A machine-learned model estimated all of the following values to approximate the stated functional; they are not calculations or measurements. Some random noise has been added.

Modelling a-Al0.6Nd0.4O1.5 on Si(001) with a single Cl interstitial at the interface (remark: an idealized interface; a learned potential made the glass) with surrogate r²SCAN, one finds that the segregation energy (best interface site versus semiconductor bulk, negative values favour pile-up) is about -2.7 eV.
The interface segregation energy obtained with surrogate r²SCAN for an interface between Sn (white tin) and Si(111) containing substitutional P on the Si site (remark: an idealized interface) is about -0.7 eV.
Going by surrogate HSE06, the defect-pair binding energy for the nearest-neighbour pair of one Si atom in place of a host Se atom and an adsorbed Ru atom in 1L-WSe2 (remark: all defects neutral) should be 2.95 eV.
[surrogate HSE06] The binding energy (positive if they attract) (between neutral defects) for H on O's site next to interstitial Ti in ZrSiO4 (I41/amd) is about 1.3 eV.
The surrogate r²SCAN data give the segregation energy (best interface site versus semiconductor bulk, negative values favour pile-up) for one Te atom in place of a host Ge atom at the Ge(111) face beneath a layer of Ni2Si (remark: an idealized interface) as about -1.9 eV.
For Ag on Sn's site next to interstitial Au in alpha-SnO (P4/nmm), surrogate HSE06 gives the binding energy (positive if they attract) (between neutral defects) as 0.7 eV.
System: substitutional C on the Ge site at an interface site in the NiSi2/Ge(001) stack (remark: an idealized interface); functional: surrogate r²SCAN; interfacial segregation energy (energy at the preferred interface site, taking the semiconductor interior as zero): -0.5 eV.
The predicted segregation energy per atom (most stable interface position minus a position inside the semiconductor) for one Mn atom in an interstitial position at the plane of contact between Pb and SiGe(001) (remark: an idealized interface), using surrogate r²SCAN, is -1.17 eV.
The entry for an interface between Sn and SiGe(110) containing an interstitial Co atom (remark: an idealized interface) records the surrogate r²SCAN best-site segregation energy (interface minus semiconductor interior) as about -1.08 eV.
As for an interface holding 1.3e15 atoms/cm² of C between Ni(001) and rock salt-type VC(001) (remark: not checked against measurements), the relaxed separation work with surrogate r²SCAN comes out at 1.70 J/m^2.
Surrogate HSE06 binding energy (positive if they attract) (between neutral defects) for B on Zn's site next to interstitial Cl in zinc-blende ZnS: 3.3 eV.
For Li on Cd's site next to interstitial Fe in zinc-blende CdTe (F-43m), we find the surrogate HSE06 pairing energy (positive means attraction) for neutral pair from neutral constituents to be 1.45 eV.
If you need the energy of segregation (dopant at the optimal interface site minus dopant in the semiconductor) for substitutional Be on the Si site where YZn (relaxed from COD 1541248) meets Si(110) (remark: an idealized interface), surrogate r²SCAN gives -2.4 eV.
Note on the Fᵢ–Naᵢ center in diamond (C): binding energy (positive if they attract) (between neutral defects) with surrogate HSE06 is about 5.42 eV.
Evaluating the dopant segregation energy (best interface site relative to the semiconductor interior, negative if the interface is preferred) for an interface between RhIn and Si(001) containing one Zr atom in an interstitial position (remark: an idealized interface) with surrogate r²SCAN gives -2.71 eV.
